These calculated values have been blurred a little, so none is exact.

What does approximate HSE06 give for the complex binding energy (neutral pair from neutral constituents, > 0 is attractive) of a vacancy of Zn next to a vacancy of Zn in ZnTe (F-43m) (remark: the host may rearrange around v_Zn–v_Zn(0); v_Zn–v_Zn can rearrange into a lower defect)? 1.08 eV.
Here the complex binding energy (neutral pair from neutral constituents, > 0 is attractive) for the (Si<sub>Al</sub> + V<sub>La</sub>) complex in rhombohedral perovskite LaAlO<sub>3</sub> (remark: the host may rearrange around Si_Al–v_La(0)) is given by approximate HSE06 as 4.85 eV.
With the approximate HSE06 functional, the complex binding energy (neutral pair from neutral constituents, > 0 is attractive) for Al on Si's site next to interstitial H in beta-Si3N4 (P63/m) works out to 4.00 eV.
We consider Hf on La's site next to Y on La's site in hexagonal La2O3 (P-3m1) (remark: a level of Hf_La(0) may be missing), for which the approximate HSE06 complex binding energy (neutral pair from neutral constituents, > 0 is attractive) is 0.2 eV.
System: the (N<sub>O</sub> + Cu<sub>i</sub>) complex in monoclinic HfO<sub>2</sub>; functional: approximate HSE06; complex binding energy (neutral pair from neutral constituents, > 0 is attractive): about 3.74 eV.
According to approximate HSE06, the complex binding energy (neutral pair from neutral constituents, > 0 is attractive) for the (In<sub>Hf</sub> + S<sub>O</sub>) complex in monoclinic HfO<sub>2</sub> (remark: a level of In_Hf–S_O may be missing) equals about 1.87 eV.
For reference, the approximate HSE06 complex binding energy (neutral pair from neutral constituents, > 0 is attractive) for the (S<sub>As</sub> + V<sub>Ga</sub>) complex in zinc-blende GaAs (F-43m) (remark: v_Ga can rearrange into a lower defect) is 1.79 eV.
What does approximate HSE06 give for the complex binding energy (neutral pair from neutral constituents, > 0 is attractive) of F on O's site next to interstitial O in HfZrO4 (Pc, an ordered alloy) (remark: the host may rearrange around F_O–O_i(0))? about 2.59 eV.
The complex binding energy (neutral pair from neutral constituents, > 0 is attractive) that approximate HSE06 assigns to the (Sb<sub>Ge</sub> + V<sub>O</sub>) complex in rutile GeO<sub>2</sub> is 1.78 eV.
For the complex binding energy (neutral pair from neutral constituents, > 0 is attractive) of the (Al<sub>Ge</sub> + In<sub>Ge</sub>) complex in diamond-cubic Ge, approximate HSE06 yields -0.5 eV.
